Surrogate-model predictions

At the ML-HSE06 level, a Mn atom occupying a Hf site next to a Cu atom at an interstitial site in monoclinic HfO2 [P21/c] shows an association energy for Mn_Hf(+1) + Cu_i(+3) → Mn_Hf–Cu_i(+4) of -0.28 eV.
At the surrogate HSE06 level, a Mg_Al substitution paired with interstitial Li in α-Al2O3 shows an energy lowering upon pairing, Mg_Al(+1) + Li_i(+1) → Mg_Al–Li_i(+2) of 0.02 eV.